Surrogate-model predictions

{"formula": "ZnS", "case": "0 state of Ru atom at an interstitial site, zinc-blende", "xc": "ML-estimated r2SCAN", "activation energy for migration [eV]": 0.96}
{"formula": "SiC", "sg": "P63mc", "case": "La_Si–V_Si pair carrying total charge +3, 4H", "xc": "estimated HSE06", "activation energy for migration [eV]": 5.6}
{"formula": "zinc-blende BAs", "case": "interstitial La with charge +3", "xc": "ML-predicted r2SCAN", "rate-limiting migration barrier [eV]": 2.49}
{"formula": "GaN", "case": "Ru in interstitial configuration, q = +3, wurtzite", "xc": "surrogate r2SCAN", "migration enthalpy [eV]": 1.96}
{"formula": "garnet Y3Al5O12", "case": "Fe(i), q = 0", "xc": "ML-estimated r2SCAN", "migration barrier [eV]": 0.59}
{"formula": "CdTe", "sg": "F-43m", "case": "Sr_Cd + V_Cd complex, q = -2, zinc-blende", "xc": "surrogate r2SCAN", "energy barrier for diffusion (excluding formation) [eV]": 1.42}
{"formula": "TiC", "case": "Nb_C-V_C pair, rock-salt", "xc": "ML-estimated r2SCAN", "activation energy for migration [eV]": 4.93}
{"formula": "YF3", "case": "+1 state of interstitial Au atoms, orthorhombic", "xc": "ML-r2SCAN", "rate-limiting migration barrier [eV]": 1.2}
{"formula": "ZnTe", "sg": "F-43m", "case": "interstitial He atom in the 0 charge state, zinc-blende", "xc": "estimated r2SCAN", "hopping barrier for long-range diffusion [eV]": 0.67}
{"formula": "MoS2", "sg": "P63/mmc", "case": "mobile interstitial Ga carrying total charge +3, bulk 2H", "xc": "ML-estimated HSE06", "activation energy for migration [eV]": 1.13}
{"formula": "W", "case": "substitutional Sb on the W sublattice diffusing with a W vacancy, bcc", "xc": "ML-estimated r2SCAN", "migration energy [eV]": 2.29}
{"formula": "GaSb", "case": "-2 state of substitutional B on the Ga sublattice diffusing with a Ga vacancy, zinc-blende", "xc": "ML-HSE06", "activation energy for migration [eV]": 2.13}
{"formula": "NiSi2", "sg": "Fm-3m", "case": "Ru_Si with a neighbouring V_Si, fluorite-type", "xc": "ML-estimated r2SCAN", "rate-limiting migration barrier [eV]": 2.14}
{"formula": "LiTaO3", "sg": "R3c", "case": "migration of interstitial bismuth, rhombohedral, charge +5", "xc": "ML-predicted r2SCAN", "kinetic barrier to long-range diffusion [eV]": 3.7}
{"formula": "diamond", "case": "Mo_C–V_C pair [+2]", "xc": "ML-r2SCAN", "activation energy for migration [eV]": 9.21}
{"formula": "CaF2", "sg": "Fm-3m", "case": "antimony hopping via vacancies, fluorite-type, on Ca's site, paired with a vacancy of Ca, charge +1", "xc": "ML-estimated r2SCAN", "rate-limiting migration barrier [eV]": 2.76}